Estimates, from a fitted model

# ML-estimated static relative permittivity; ML-estimated formation enthalpy [eV/atom]
CoS0.01Cl0.99 is 7.5, -0.71
Ba2EuTaO6 is 36.1, -3.44
Ba2 Ca3 O15 Ta4 [No. 164] is 33.3, -3.31
PbTi0.4Sn0.6O3 is 690, -1.97
Fe1 Ge1 Se2 is 19.5, -0.35
Ti0.95Fe0.05O2 is 55, -3.20
indium trihydride (InH3) is 11.2, 0.33
Sr4Nd2Cu2O9 is 16.4, -2.75